All results below come from a machine-learned surrogate that estimates what the named method would give; none is a calculation or measurement. Some random noise has been added.

Checked the estimated r2SCAN+rVV10 work of adhesion (energy per area to part the interface into relaxed surfaces, leaving the impurity where the energy is lower) for Sn (100) on MoO2 (010) with C at 0.92 monolayer coverage between them (remark: this method has passed no lab check, and failed one on pairs that react) and got 0.5 J m⁻².
Based on estimated DFT-r2SCAN, the relaxed adhesion energy (work per area to split the interface, minimized over which surface keeps the impurity) for an interface holding 2.5e14 atoms/cm² of Si between Al (001) and Mo2C (110) (remark: not checked against measurements) is estimated at 2.58 J m⁻².
The estimated DFT-r2SCAN number for the film-substrate work of separation (including relaxation, with the impurity remaining on the surface where it is more stable) of Sb (0001) bonded to SrF2 (111) with H at 2.12 monolayer coverage in between (remark: not checked against measurements) is 0.13 J m⁻².
The estimated DFT-r2SCAN data give the relaxed adhesion energy (work per area to split the interface, minimized over which surface keeps the impurity) for a film of Y (0001) on polar orthorhombic hafnia-structured HfO2 (210) with a sheet density of 7.0e14 Cr atoms per cm² at the interface (remark: not checked against measurements) as 2.1 J m⁻².
System: an overlayer of Mo (110) on La2SiO5 (100) with an amount of B equivalent to 0.53 ML at the buried interface (remark: this method failed a lab check: a work of adhesion's change between two substrates); functional: estimated r2SCAN+rVV10; separation energy per unit area (after relaxation, impurity kept on the side that minimizes the energy): 1.4 J m⁻².
With estimated r2SCAN+rVV10, the interfacial work of separation for the Cu (001)/CaF2 (111) interface with 13.1 atoms of O per square nanometre (remark: this method failed a lab check: a work of adhesion's change between two substrates) is about 0.42 J m⁻².
What does estimated r2SCAN+rVV10 give for the film-substrate work of separation (including relaxation, with the impurity remaining on the surface where it is more stable) of the Pd (111)/SnO2 (110) interface with a sheet density of 6.2e14 F atoms per cm² (remark: this method failed a lab check: a work of adhesion's change between two substrates)? 1.9 J m⁻².
The table lists the estimated r2SCAN+rVV10 interfacial work of separation (both surfaces relaxed, impurity retained by the one that binds it more strongly) for In (101) deposited over an amount of F equivalent to 2/3 ML on CeO2 (111) (remark: this method failed a lab check: a work of adhesion's change between two substrates) as about 1.33 J m⁻².
The predicted relaxed work of adhesion for Sn (100) on Pd2Si (11-21) with 2.8 atoms/nm² of Cl where the two meet (remark: this method has passed no lab check, and failed one on pairs that react), using estimated r2SCAN+rVV10, is 1.0 J m⁻².
Estimated DFT-r2SCAN | the interface between Cu (111) and LiF (110) containing O at 3/4 monolayer coverage (remark: not checked against measurements) | impurity-modified work of separation | about 0.71 J m⁻²
Evaluating the work of separation for the Sb (0001)/Nb-terminated NbB2 (0001) stack with Cl impurities at 2.8e14 cm⁻² between the layers (remark: this method has passed no lab check, and failed one on pairs that react) with estimated r2SCAN+rVV10 gives 1.47 J m⁻².
The relaxed separation work obtained with estimated DFT-r2SCAN for Co (0001)/TiN (110) with 6.3e14 O atoms per square centimetre between film and substrate (remark: not checked against measurements) is 1.5 J m⁻².
For Rh (111) deposited over 10.4 N atoms per square nanometre on O-terminated PtCoO2 (0001) (remark: not checked against measurements), the work of separation (relaxed, with the impurity staying on whichever surface gives the lower energy) expected from estimated DFT-r2SCAN is about 0.4 J m⁻².
Using estimated r2SCAN+rVV10, we find that the relaxed interfacial work of separation for the NiAl (110)/B-terminated ZrB2 (0001) interface with 5.8 B atoms per square nanometre (remark: this method has passed no lab check, and failed one on pairs that react) is 2.5 J m⁻².
As for the Ag (001)/Nb2O5 (111) interface with F impurities at 6.0e14 cm⁻² (remark: not checked against measurements), the relaxed separation work with estimated DFT-r2SCAN comes out at 0.9 J m⁻².
Estimated relaxed work of adhesion for baddeleyite-structured HfO2 (-111) coated with Mg (0001), with a sheet density of 5.7e14 F atoms per cm² at the boundary (remark: this method failed a lab check: a work of adhesion's change between two substrates) (estimated r2SCAN+rVV10): about 0.9 J m⁻².
Result for NiAl (110) on ε-TaN-structured TaN (11-20) with an amount of C equivalent to 1/2 ML where the two meet (remark: not checked against measurements), estimated DFT-r2SCAN level, interfacial work of separation: 1.0 J m⁻².
